Estimates for ideal, clean interfaces

## Ru(0001)–MoB2(01−12) (rhombohedral MoB2 type) interface
ML-predicted r2SCAN+rVV10 results
remark: this method has passed no lab check, and failed one on pairs that react
interface separation energy: 4.31 J/m^2

## TiAl(110) (P4/mmm) grown on Pd3Sn(110) (Pm-3m)
ML-predicted r2SCAN+rVV10 results
work of separation per unit area: 3.62 J/m^2

## Fm-3m Co2MnSi(110) on I4/mmm TiGa3(001)
ML-predicted r2SCAN+rVV10 results
work of separation per unit area: 3.65 J/m^2

## Ru(10-11) (P63/mmc) grown on La2BiO2(101) (I4/mmm)
ML-predicted r2SCAN+rVV10 results
work of separation per unit area: 2.36 J/m^2